Estimated by a model fitted to DFT

Task: estimate the ML-estimated r2SCAN+rVV10 result for a film of cubic CdSe (110) on MgSiAs2 (001).
Answer: work per unit area to separate the interface into two free surfaces 0.69 J/m^2

Task: estimate the ML-estimated r2SCAN+rVV10 result for a film of fcc Co (110) on DyCl3 (001) (remark: this method failed a lab check: work of separation).
Answer: work per unit area to separate the interface into two free surfaces 0.88 J/m^2

Task: estimate the ML-estimated r2SCAN+rVV10 result for a film of YVO4 (110) on InS (101).
Answer: work per unit area to separate the interface into two free surfaces 0.71 J/m^2

Q: What does ML-estimated r2SCAN+rVV10 give for I4/mmm WSi2(110) on P4mm BaTiO3(210) (remark: this method failed a lab check: work of separation)?
A: The work per unit area to separate the interface into two free surfaces is 1.75 J/m^2.

Task: estimate the ML-estimated r2SCAN+rVV10 result for Fdd2 Au2O3(010) on R-3c LaAlO3(10-14).
Answer: work per unit area to separate the interface into two free surfaces 2.56 J/m^2

Q: What does ML-estimated r2SCAN+rVV10 give for the C-terminated W2C (110)–Zr (0001) interface (remark: this method has passed no lab check, and failed one on pairs that react)?
A: The reversible work per unit area to separate the interface into two free surfaces is 4.95 J/m^2.

Q: What does ML-estimated r2SCAN+rVV10 give for a film of WSi2 (110) on HfN (100)?
A: The work per unit area to separate the interface into two free surfaces is 2.79 J/m^2.

Task: estimate the ML-estimated r2SCAN+rVV10 result for Pm-3m Cu3Au(111) on P-4m2 HgCdTe2(001) [zincblende (100)] (remark: this method failed a lab check: work of separation).
Answer: work per unit area to separate the interface into two free surfaces 1.04 J/m^2

Q: What does ML-estimated r2SCAN+rVV10 give for a film of CoSn (10-10) on SnSe (010) (Cmcm) (remark: this method failed a lab check: work of separation)?
A: The work per unit area to separate the interface into two free surfaces is 1.08 J/m^2.

Q: What does ML-estimated r2SCAN+rVV10 give for a film of YbIn (111) on ScRh3 (100)?
A: The work per unit area to separate the interface into two free surfaces is 3.43 J/m^2.

Task: estimate the ML-estimated r2SCAN+rVV10 result for a film of cubic La (100) on RbAlF4 (100) (remark: this method failed a lab check: work of separation).
Answer: work per unit area to separate the interface into two free surfaces 0.63 J/m^2

Task: estimate the ML-estimated r2SCAN+rVV10 result for a film of Nb5Si3 (100) on Fe2B (001).
Answer: work per unit area to separate the interface into two free surfaces 4.44 J/m^2

Q: What does ML-estimated r2SCAN+rVV10 give for P6/mmm LaGa2(0001) on P63/mmc Ti2GaN(0001)?
A: The work per unit area to separate the interface into two free surfaces is 3.55 J/m^2.

Q: What does ML-estimated r2SCAN+rVV10 give for a film of As2Se3 (010) on CsGeI3 (11-20)?
A: The work per unit area to separate the interface into two free surfaces is 0.21 J/m^2.

Task: estimate the ML-estimated r2SCAN+rVV10 result for a film of LaPb3 (110) on ZrTe2 (0001).
Answer: work per unit area to separate the interface into two free surfaces 0.84 J/m^2

Task: estimate the ML-estimated r2SCAN+rVV10 result for a film of YB2 (11-20) on DyCl3 (010) (remark: this method failed a lab check: work of separation).
Answer: work per unit area to separate the interface into two free surfaces 0.9 J/m^2

Q: What does ML-estimated r2SCAN+rVV10 give for a film of NbIr3 (100) on tetragonal BaTiO3 (100) (remark: this method failed a lab check: work of separation)?
A: The work per unit area to separate the interface into two free surfaces is 3.65 J/m^2.

Q: What does ML-estimated r2SCAN+rVV10 give for a film of Ba3SnO (100) on TiB2 (0001)?
A: The work per unit area to separate the interface into two free surfaces is 2.33 J/m^2.

Q: What does ML-estimated r2SCAN+rVV10 give for a film of tetragonal PbTiO3 (100) on Se (10-10)?
A: The work per unit area to separate the interface into two free surfaces is 0.41 J/m^2.

Task: estimate the ML-estimated r2SCAN+rVV10 result for the Pd2Si (0001)–Cu3Au (111) interface (remark: this method has passed no lab check, and failed one on pairs that react).
Answer: reversible work per unit area to separate the interface into two free surfaces 2.71 J/m^2

Q: What does ML-estimated r2SCAN+rVV10 give for a film of Fe3Si (110) on MgGeN2 (010) (remark: this method failed a lab check: work of separation)?
A: The work per unit area to separate the interface into two free surfaces is 2.4 J/m^2.

Q: What does ML-estimated r2SCAN+rVV10 give for Cmcm Nb2B3(010) on P3121 IrGe4(0001)?
A: The work per unit area to separate the interface into two free surfaces is 3.55 J/m^2.

Q: What does ML-estimated r2SCAN+rVV10 give for a film of YGa2 (10-11) on TiAl (101)?
A: The work per unit area to separate the interface into two free surfaces is 2.59 J/m^2.

Task: estimate the ML-estimated r2SCAN+rVV10 result for a film of cubic PbTiO3 (100) on WSe2 (0001).
Answer: work per unit area to separate the interface into two free surfaces 0.53 J/m^2

Q: What does ML-estimated r2SCAN+rVV10 give for Pnma Co2Si(100) on I4/m Nb5Te4(110)?
A: The work per unit area to separate the interface into two free surfaces is 2.67 J/m^2.

Task: estimate the ML-estimated r2SCAN+rVV10 result for P-43m Cu3TaTe4(110) on P21/c XeF4(10-2).
Answer: work per unit area to separate the interface into two free surfaces 1.52 J/m^2

Q: What does ML-estimated r2SCAN+rVV10 give for a film of TaO2 (101) on PtO2 (010) (remark: this method failed a lab check: work of separation)?
A: The work per unit area to separate the interface into two free surfaces is 3.92 J/m^2.

Task: estimate the ML-estimated r2SCAN+rVV10 result for Fm-3m Pt(100) on P4/mmm MnPt(110).
Answer: work per unit area to separate the interface into two free surfaces 4.54 J/m^2

Task: estimate the ML-estimated r2SCAN+rVV10 result for Pm-3m BaNbO3(110) on P21/m HfTe3(001).
Answer: work per unit area to separate the interface into two free surfaces 1.1 J/m^2

Task: estimate the ML-estimated r2SCAN+rVV10 result for a film of MgS (100) on AgIn5Se8 (001).
Answer: work per unit area to separate the interface into two free surfaces 0.28 J/m^2

Task: estimate the ML-estimated r2SCAN+rVV10 result for a film of NaCl (110) on BeTe (110).
Answer: work per unit area to separate the interface into two free surfaces 0.71 J/m^2

Q: What does ML-estimated r2SCAN+rVV10 give for a film of Mo2N (101) on LaCuOS (101) (remark: this method failed a lab check: work of separation)?
A: The work per unit area to separate the interface into two free surfaces is 2.28 J/m^2.